At the ML-r2SCAN+rVV10 level, K2Sn2S3 [I213] shows an energy of formation of -0.93 eV/atom.

At the ML-r²SCAN level, Ta2TmYC4 [P4mm, no. 99] shows an energy of formation of -0.60 eV/atom.